Machine-learning estimates, not calculations

Compound  Space group  System  Method  Remark  Result
Al2O3  R-3c  Mn migration by the interstitial mechanism, corundum, charge 0  ML-r2SCAN  -  migration barrier 2.02 eV
diamond-cubic Ge  Fd-3m  S at a Ge site paired with Te substituting for Ge  ML-HSE06  -  binding energy (positive if they attract) (S_Ge(0) + Te_Ge(+2) → S_Ge–Te_Ge(+2)) 1.47 eV
wurtzite GaN  P63mc  Cu_Ga-P_N complex  ML-predicted HSE06  shallow levels aren't counted  position of the +3/+2 level above the VBM 0.41 eV
hexagonal La2O3  -  substitutional B on the La sublattice next to Sc at a La site  surrogate HSE06  shallow levels aren't counted  ε(-3/-4) above the valence band maximum 5.23 eV
crystalline InGaZnO4, with Ga and Zn ordered in rows  -  complex of a vacant Zn site and substitutional S on the O site at nearest-neighbour separation  surrogate HSE06  shallow levels aren't counted  thermodynamic +4/+2 level above the valence band 1.13 eV
monoclinic HfO2  -  interstitial K next to interstitial N  estimated HSE06  shallow levels aren't counted  transition level above valence band (0/-2) 3.45 eV
quartz-type GeO2  -  Cr_i-Fe_i pair  estimated HSE06  -  binding energy with the Fermi level at mid-gap -0.36 eV
3C-SiC  F-43m  Zn on Si's site next to interstitial Li  estimated HSE06  -  binding energy with pair and constituents neutral 2.71 eV
Hf0.5Zr0.5O2 in hafnia's polar orthorhombic form, with Hf and Zr in alternate (001) planes  -  substitutional Se on the O sublattice next to an Y_Hf substitution  ML-predicted HSE06  shallow levels aren't counted  location of ε(+5/+3) above the valence band edge 0.92 eV
zinc-blende GaSb  F-43m  C on Ga's site next to Re on Ga's site  surrogate HSE06  -  binding energy with pair and constituents neutral 0.35 eV
monoclinic Ga2O3  #12  vanadium diffusing interstitially, β-phase, q=+5  ML-HSE06  -  migration barrier 1.14 eV
zinc-blende InP  -  N on P's site next to Ti on In's site  ML-estimated HSE06  shallow levels aren't counted  thermodynamic +1/0 level above the valence band 0.81 eV
sinoite (Si2N2O)  -  empty O lattice site in the first coordination shell of an extra Be atom between lattice sites  ML-HSE06  shallow levels aren't counted  +1/0 level, VBM-referenced 3.93 eV
BeO  P63mc  interstitial Au atom [-1], wurtzite  ML-predicted r2SCAN  -  migration barrier 1.03 eV
c-Si  -  zinc on a lattice site paired with vanadium on a lattice site  estimated HSE  shallow levels aren't counted  transition level above valence band (0/-1) 0.3 eV
diamond  -  nearest-neighbour configuration of one F atom in an interstitial position and the Re-on-C substitution  ML-predicted HSE06  -  binding energy of the -1 complex 1.29 eV